Estimated by a model fitted to DFT

compound & theory & remark & result \\
\hline
Pd4S(001)/TbZn(110) & ML-r2SCAN+rVV10 & - & interface separation energy 3.8 J m-2 \\
BaMoO4(101)/CaCl2(010) & ML-r2SCAN+rVV10 & - & interface separation energy 0.3 J m-2 \\
P21212 Pd7Se4(110) on I4/mmm Sr2TiO4(110) & ML-r2SCAN+rVV10 & this method failed a lab check: work of separation & interface separation energy 1 J m-2 \\
Pb(111)/CaSnO3(001) interface & ML-r2SCAN+rVV10 & this method failed a lab check: a work of adhesion's change between two substrates & work of interfacial separation per unit area 0.8 J m-2 \\